Output of a DFT surrogate for real and hypothetical materials (not first-principles results):

NaSr(NH₂)₃ (#15)
functional: ML-r2SCAN
ν of the strongest IR band: 212 cm^-1

LaNiOS (#129)
functional: ML-r2SCAN
ν of the strongest IR band: 289 cm^-1

calcium nitride chloride (#166)
functional: ML-r²SCAN+rVV10 and r²SCAN
ν of the strongest IR band: 336 cm^-1

K₂CaHfF₈ (#82)
functional: ML-r2SCAN
ν of the strongest IR band: 381 cm^-1